Formula & Method & Remark & Young's modulus [GPa] \\
\hline
amorphous 60.1HfO$_{2}$·19.6Y$_{2}$O$_{3}$·20.3B$_{2}$O$_{3}$ & ML-r²SCAN+rVV10 & a learned potential made the glass & 116 \\
amorphous 75HfO$_{2}$·8.5Lu$_{2}$O$_{3}$·11.4TiO$_{2}$·5.1Sc$_{2}$O$_{3}$ & ML-r²SCAN+rVV10 & a learned potential made the glass & 141 \\
amorphous Ge$_{4}$Te$_{93}$Se$_{3}$ & ML-r²SCAN+rVV10 & a learned potential made the glass & 18.9 \\
amorphous 69.3MgO·24.2La$_{2}$O$_{3}$·6.5Al$_{2}$O$_{3}$ & ML-r²SCAN+rVV10 & a learned potential made the glass & 99 \\